Estimates, from a fitted model

# ML-estimated average volume per atom [Å³]; ML-estimated shear modulus [gigapascals]; ML-estimated coefficient of thermal expansion [10⁻⁶/K]; ML-estimated Debye characteristic temperature [K]
SrB2H14N2 9.54 10 27.2 349
Er7C2I12O 32.8 13 20.7 140
NaAlHAsO5 10.33 55 11.1 552
Co0.3Fe0.7Sb2 20.3 69 12.4 329
TlAsH4NO4Cl 13.47 9 26.6 207
NiCrKCl6 23.4 11 23.9 211
Sr2V4Cd3O15 13.85 32 8.3 351
Na2Rb2SN2Cl4 25.0 7.8 37.0 194